Estimated by a model fitted to DFT

We ran estimated HSE06 on the 1NN complex of a single Cd atom replacing Hf with Lu on the Hf sublattice in m-HfO2 and found that its binding energy of the neutral pair is 0.84 eV.
We ran ML-estimated HSE06 on substitutional Zn on the Al site and Ni at an interstitial site on neighbouring sites in sapphire (Al2O3) and found that its binding energy (positive if they attract) (Zn_Al(-1) + Ni_i(+2) → Zn_Al–Ni_i(+1)) is 1.28 eV.
When the Bi_C-V_C pair in 4H-SiC is calculated with ML-HSE06, the binding energy for E_F pinned at the valence band's top is 0.66 eV.